compound, symmetry, method, remark, result
Ba2CaSi3Ni9Sn, R-3m, ML-r2SCAN, -, maximum plasma energy ħω_p 4.20 eV
MnGa2Nd2S6, C2/m, ML-r2SCAN, 4f levels left out, estimated hydrostatic deformation potential of the gap (dE_g/dlnV) 2.58 eV